A fitted model's guesses for materials that may not exist (not calculations):

- silver selenide Ag4Se [P-1], (011) surface plane: ML-RPBE adsorption energy of OH by RPBE 1.11 eV
- Ti-W-Sn compound Ti2W7Sn [P4/mmm]: ML-r²SCAN shear modulus 106 GPa
- N2 Si1 Sr1 [Cmce], K-for-Sr substitution (K_Sr): ML-r2SCAN with HSE06 band edges (remark: further charges may be stable) transition level above valence band (0/-1) 0.46 eV
- hafnium tin oxide HfSnO4 [P2/c], neutral vacant O site (Va_O), μ_O at the O-rich limit: ML-HSE defect formation energy 4.58 eV
- Ga21 La28 Mo1 Rh7 Sc3 [P-1]: ML-r²SCAN plasma frequency 1.44 eV
- C8O6Se2 [P21/c]: ML-r2SCAN+rVV10 mean electron mass 3.1 m_e
- Zr-Mg-In compound Zr6Mg5In [Immm]: ML-r²SCAN estimated band gap 0.00 eV
- zirconium cobalt arsenide ZrCo4As2 [P1]: ML-r²SCAN shear modulus 68 GPa